Surrogate-model predictions

At the estimated r²SCAN+rVV10 level, Im-3m Nb(110) on Ccce AuSn4(110) shows a work of separation per unit area of 2.79 J m-2.